Estimates from a network trained on simulations for known or invented materials (not first-principles results):

* OSSr2 [Pmn21, #31]: ML-r2SCAN+rVV10 and r2SCAN maximum g_33 over all directions 95 mV m/N
* Au2NbS3SeSn [Cm, #8]: ML-r2SCAN+rVV10 and r2SCAN maximum g_33 over all directions 81 mV m/N
* Y6Al2SnS14 [P3]: ML-r²SCAN maximum g_33 over all directions 145 mV m/N
* SrBa2BiSb [P3m1]: ML-r2SCAN+rVV10 and r2SCAN maximum g_33 over all directions 44 mV m/N
* LaO6PbTa [P312, #149]: ML-r2SCAN+U and HSE06 maximum g_33 over all directions 17 mV m/N
* C5H4O4N2 [P21]: ML-r²SCAN maximum g_33 over all directions 138 mV m/N
* GaInTe3 [Cc, #9]: ML-r2SCAN+rVV10 and r2SCAN maximum g_33 over all directions 45 mV m/N
* Ag2HgSiTeSe3 [Cm]: ML-r2SCAN+rVV10 and r2SCAN maximum g_33 over all directions 115 mV m/N
* CoO2Sr [P3121, #152]: ML-r²SCAN maximum g_33 over all directions 106 mV m/N
* Cu2Fe2O5 [Pna21, #33]: ML-r2SCAN and HSE06 maximum g_33 over all directions 4 mV m/N
* Rb2Se3 [Cmc21]: ML-r2SCAN+rVV10 and r2SCAN maximum g_33 over all directions 129 mV m/N
* Ca2Sb2Sr [Cmc21, #36]: ML-r2SCAN+rVV10 and r2SCAN maximum g_33 over all directions 173 mV m/N
* Ba3Au2TiO9 [P63mc]: ML-r2SCAN+U and HSE06 maximum g_33 over all directions 31 mV m/N
* Bi4Se5S [Cm]: ML-r2SCAN+rVV10 and r2SCAN maximum g_33 over all directions 55 mV m/N
* AlNOZn [Pmc21, #26]: ML-r²SCAN maximum g_33 over all directions 59 mV m/N
* Ga2MgSe2Te2 [P1, #1]: ML-r2SCAN+rVV10 and r2SCAN maximum g_33 over all directions 37 mV m/N